A fitted model's guesses for known or invented materials.

| formula | space group | theory | remark | result |
|---|---|---|---|---|
| film of P-3m1 MgCl2(0001) on P63/mmc InGaO3(10-12) | - | ML-r2SCAN+rVV10 with HSE06 band edges | - | valence-band offset (film minus the substrate) -0.40 eV |
| Ba2ZnTeO6 (111) | No. 225 | an ML model of the study of adsorption in HSE06+D4 (starting from r2SCAN's structures) | - | E_ads(H) from HSE06+D4 -0.10 eV |
| Sr2Zn2As3 (40-3) | No. 12 | ML-DFT (r2SCAN) | - | surface energy per unit area 0.63 J/m2 |
| AlGaAs (6.25% Al)–In0.6875Al0.3125As0.875P0.125 heterointerface grown on InP(110) | - | ML-HSE06 + spin-orbit coupling | this method failed a lab check | conduction-band offset (second layer minus the first layer) 0.27 eV |